Calculated results with some random noise added

[approximate HSE06] monoclinic hafnium oxide (space group P2_1/c), C_O–F_i (remark: C_O–F_i(+3) can rearrange into a lower defect; C_O–F_i can rearrange into a lower defect; F_i can rearrange into a lower defect): binding energy E_b (isolated defects minus complex) for C_O[4+] + F_i[-] ⇌ (C_O–F_i)[3+] = 2.73 eV